Predictions of a model fitted to DFT:

[ML-HSE06] NiGa6Al2 [C2/c]: estimated band gap = 0.00 eV
[ML-HSE06] C10H8N6O7 [P-1]: estimated band gap = 3.01 eV
[ML-HSE06] Li₂O₆PbTe [P-1, no. 2]: estimated band gap = 2.88 eV
[ML-GW (G₀W₀@r2SCAN)] SbTe₂ [C2/m, no. 12]: estimated band gap = 0.71 eV
[ML-HSE06] H₈Rh₂Y [C2/m, no. 12]: estimated band gap = 0.00 eV
[ML-GW (G₀W₀@r2SCAN)] BaCa2SmTlTe5 [P-1] (remark: 4f levels left out): estimated band gap = 2.34 eV
[ML-HSE06] CdF₈La₂ [Cm, no. 8]: estimated band gap = 7.34 eV
[ML-HSE06] Ca₂CoO₁₀PbRa₃ [P2₁, no. 4]: estimated band gap = 1.75 eV
[ML-evGW0] As₂Cs₂MgO₆ [R-3m, no. 166]: estimated band gap = 7.11 eV
[ML-HSE06] C₁₆H₁₂Cl₃NO₃ [P-1, no. 2]: estimated band gap = 3.56 eV
[ML-DD-r2SCANH with spin-orbit coupling] BaBiCsO₆W [R3, no. 146]: estimated band gap = 3.58 eV
[ML-HSE06] GeNa2NiSc4O8 [P63/mmc]: estimated band gap = 1.75 eV
[ML-HSE06] FeUS4 [P-3m1]: estimated band gap = 0.69 eV
[ML-HSE06] (NH₄)₂SrFe(CN)₆ [P2₁/c, no. 14]: estimated band gap = 5.86 eV
[ML-HSE06+D3] HgSe2S2O6F6 [R-3]: estimated band gap = 4.77 eV
[ML-HSEsol] K₂O₈Si₃ [C2/m, no. 12]: estimated band gap = 5.08 eV